| Formula | Symmetry | Method | Static dielectric constant |
|---|---|---|---|
| Mn2SnWO6 | P21/c | ML-r2SCAN+U+rVV10, with HSE06's ε∞ | 32.2 |